ML-r2SCAN+rVV10 with HSE06 band edges gives cubic CdSe(100) with an orthorhombic ScGe2(021) overlayer (remark: this method failed a lab check) a Φ_Bn of 0.24 eV.

ML-r2SCAN+rVV10 with HSE06 band edges predicts that tetragonal BaHfN2(001) with a cubic LuPd(110) overlayer (remark: this method failed a lab check) has a Φ_Bn of 0.22 eV.

ML-r2SCAN+rVV10 with HSE06 band edges predicts that Pm-3m Ni3Si(100) on R-3m GeSb2Te4(0001) (remark: this method failed a lab check) has a Φ_Bn of -0.01 eV.

ML-r2SCAN+rVV10 with HSE06 band edges predicts that monoclinic Te2O5(001) with a hexagonal Hf(10-10) overlayer (remark: this method failed a lab check) has a Φ_Bn of 0.41 eV.

ML-r2SCAN+rVV10 with HSE06 band edges gives I4/mmm In(101) on P63mc CdBr2(0001) [4H polytype] (remark: this method failed a lab check) a Φ_Bn of 0.11 eV.

ML-r2SCAN+rVV10 with HSE06 band edges predicts that I41md TaAs(001) on R-3 CaMgC2O6(10-14) (remark: this method failed a lab check) has a Φ_Bn of 2.08 eV.

ML-r2SCAN+rVV10 with HSE06 band edges predicts that orthorhombic AlGaN2(010) [wurtzite (10-10)] with an orthorhombic YGe(001) overlayer (remark: this method failed a lab check) has a Φ_Bn of 1.81 eV.

ML-r2SCAN+rVV10 with HSE06 band edges gives Pm-3m LaMg(100) on I-42d SiO2(101) (remark: this method failed a lab check) a Φ_Bn of 1.80 eV.

ML-r2SCAN+rVV10 with HSE06 band edges predicts that orthorhombic Sr3Sn2O7(100) with a TiSi2(010) [Cmcm] overlayer (remark: this method failed a lab check) has a Φ_Bn of -0.03 eV.

ML-r2SCAN+rVV10 with HSE06 band edges predicts that Ruddlesden-Popper Ba2ZrS4(001) with a tetragonal TiH2(101) overlayer (remark: this method failed a lab check) has a Φ_Bn of -0.76 eV.

ML-r2SCAN+rVV10 with HSE06 band edges predicts that tetragonal AlInAs2(100) [zincblende (110)] with an orthorhombic ScSi(001) overlayer (remark: this method failed a lab check) has a Φ_Bn of 0.51 eV.

ML-r2SCAN+rVV10 with HSE06 band edges gives tetragonal GeO2(110) with a tetragonal YSi2(001) overlayer (remark: this method failed a lab check) a Φ_Bn of 0.27 eV.

ML-r2SCAN+rVV10 with HSE06 band edges predicts that rhombohedral InF3(01-12) with a cubic Ir(111) overlayer, coincidence cell 2 (remark: this method failed a lab check) has a Φ_Bn of 1.60 eV.

ML-r2SCAN+rVV10 with HSE06 band edges gives Fm-3m ThP(100) on C2/c YNbO4(010) (remark: this method failed a lab check) a Φ_Bn of 0.46 eV.

ML-r2SCAN+rVV10 with HSE06 band edges gives La3NbS7(100) [Cmcm] with a cubic Nb3Sn(100) overlayer (remark: this method failed a lab check) a Φ_Bn of -0.13 eV.

ML-r2SCAN+rVV10 with HSE06 band edges predicts that orthorhombic Pb3O4(110) with a tetragonal Ni3P(110) overlayer (remark: this method failed a lab check) has a Φ_Bn of 0.21 eV.

ML-r2SCAN+rVV10 with HSE06 band edges predicts that orthorhombic BiInO3(100) with a cubic DyH2(111) overlayer (remark: this method failed a lab check; 4f levels left out) has a Φ_Bn of 1.25 eV.

ML-r2SCAN+rVV10 with HSE06 band edges gives tetragonal PdSe(110) with a cubic HfRu(100) overlayer (remark: this method failed a lab check) a Φ_Bn of 0.07 eV.

ML-r2SCAN+rVV10 with HSE06 band edges gives trigonal SnS2(0001) with a cubic Mo3Ga(100) overlayer (remark: this method failed a lab check) a Φ_Bn of 0.65 eV.

ML-r2SCAN+rVV10 with HSE06 band edges predicts that cubic SrS(100) with an orthorhombic RuB2(110) overlayer (remark: this method failed a lab check) has a Φ_Bn of 1.34 eV.

ML-r2SCAN+rVV10 with HSE06 band edges gives cubic Lu2O3(110) with a cubic RuAl(110) overlayer (remark: this method failed a lab check) a Φ_Bn of 2.27 eV.

ML-r2SCAN+rVV10 with HSE06 band edges gives orthorhombic AlGaN2(100) [wurtzite (11-20)] with a C15 PrMg2(100) overlayer (remark: this method failed a lab check; 4f levels left out) a Φ_Bn of 1.96 eV.

ML-r2SCAN+rVV10 with HSE06 band edges predicts that Fm-3m Ni(111) on Cmc21 Ag2GeS3(100) (remark: this method failed a lab check) has a Φ_Bn of 0.48 eV.

ML-r2SCAN+rVV10 with HSE06 band edges predicts that P21/c MoO2(10-1) on F-43m BP(110) (remark: this method failed a lab check) has a Φ_Bn of 1.32 eV.